ML estimates for known or invented materials (not simulated directly)

Q: What does ML-r2SCAN shifted to the HSE06 gap give for RbNb13O33 in C2/m?
A: The photon energy at which the direct absorption coefficient reaches 1 μm⁻¹ is 4.2 eV.

Q: What does ML-r2SCAN shifted to the HSE06 gap give for Be₂H₈KRb₃ in Cc?
A: The photon energy at which the direct absorption coefficient reaches 1 μm⁻¹ is 5.6 eV.